Approximate values: calculated results with some random noise added.

The metastable charge-state transition level (-2/-3) under the CBM that approximate DFT-HSE06 assigns to the W–S complex (W(Hf)–S(O)) in monoclinic HfO2 (remark: some electrons of S_O–W_Hf(-3) may be the host's own; a level of S_O–W_Hf may be missing) is about 0.83 eV.
For Si-site selenium within amorphous Ti0.50(Si,Ge)0.50 contacting Si0.5Ge0.5 (site 37 of wide sample 9, neighbouring atoms: 6 Ti, 1 Si), approximate HSE06 + spin-orbit coupling gives the energy change on segregation from the bulk as -2.96 eV.
In the approximate r2SCAN+rVV10 with HSE06 band edges description of AgCu2PS4 (010) [Pmn2_1] deposited on SrTiO3 (100) [Pm-3m], the conduction band offset Ec(AgCu2PS4) − Ec(SrTiO3) is -0.91 eV.
The value we adopt for the approximate DFT-HSE06 binding energy for neutral pair from neutral constituents (energy cost of separating the pair) of the H–vacancy complex (H(i)–V(Y)) in cubic Y2O3 (Ia-3) is about 4.45 eV.
Going by approximate DFT-r2SCAN, the upper bound to the energy barrier for 2D migration in the (0 1 0) plane for Zr migration by the interstitial mechanism in HfO2 (P21/c, monoclinic, charge +2) should be 2.5 eV.
